This document contains no calculations or measurements, only machine-learned estimates of what each named method would give. Some random noise has been added.

Method: ML-estimated HSE06; property: binding energy (separated minus paired, all defects neutral); structure: substitutional Pd on the Si site next to an extra Sc atom between lattice sites in SiGe; value: about 2.3 eV.
In the ML-estimated HSE06 description of the Ru_Si substitutional defect next to the Ga_Si substitutional defect in silicon, the defect binding energy (pair and separate parts all uncharged, positive means bound) is 0.1 eV.
Going by ML-estimated HSE06, the binding energy (energy released when two neutral defects form a neutral pair) for SiGe with one Sc atom in an interstitial position sitting right next to the Y-on-Si substitution should be 2.69 eV.
Next is Si containing substitutional Ge and a single Ti atom replacing Si as nearest neighbours, where ML-estimated HSE06 puts the pair stabilization energy (energy saved by combining two neutral defects into a neutral complex) at 0.47 eV.
The table lists the ML-estimated HSE06 neutral-pair binding energy for a defect pair in Si with the Ca-on-Si substitution next to a single Fe atom replacing Si as 1.8 eV.
[ML-estimated HSE06] The neutral-interstitial binding energy for the complex formed when one C atom in an interstitial position joins the dopant-decorated vacancy P4V in Si is 0.3 eV.
The ML-estimated HSE06 functional places the interstitial trapping energy (energy before capture minus energy after, neutral charge states throughout) for Ge containing an extra O atom between lattice sites attached to a vacancy decorated with one Bi on adjacent substitutional sites at about 1.4 eV.
Next is a dopant-vacancy complex of composition Zn2V in Si after capturing W at an interstitial site, where ML-estimated HSE06 puts the interstitial binding energy (relative to the existing neutral cluster and a distant neutral interstitial, positive if bound) at 2.40 eV.
Note on the nearest-neighbour configuration of Re substituting for Ge and Zr at a site normally held by Si in SiGe: pair binding energy (energy of the isolated neutral defects minus that of the neutral pair) with ML-estimated HSE06 is about 1.5 eV.
According to ML-estimated HSE06, the binding energy (energy released when two neutral defects form a neutral pair) for interstitial Mo with substitutional Pt as its nearest neighbour in germanium equals 1.8 eV.
The ML-estimated HSE06 functional places the capture energy (drop in energy on adding one neutral interstitial to the neutral cluster) for a single Pt interstitial bound to the ZnV cluster in germanium at about 3.6 eV.
For the incremental binding energy (separate cluster and interstitial minus the combined complex, all neutral) for the vacancy-centred Al2V cluster in Ge with interstitial B attached, the ML-estimated HSE06 value is 5.4 eV.
Within the ML-estimated HSE06 approximation, the total complex binding energy (summed formation energies of the neutral constituents minus that of the neutral cluster) for a single Ga2Al2V defect in Si takes the value 5.0 eV.
The ML-estimated HSE06 value of the neutral complex binding energy for Zn substituting for Si directly beside Fe occupying one Si site in SiGe, ordered as zinc blende (the real alloy is random) is about 0.9 eV.
For the binding energy (drop in energy from two distant neutral defects to one neutral pair) of the Sb_Ge substitutional defect and Mn on the Si sublattice in adjacent positions in the SiGe lattice, ML-estimated HSE06 yields about 1.6 eV.
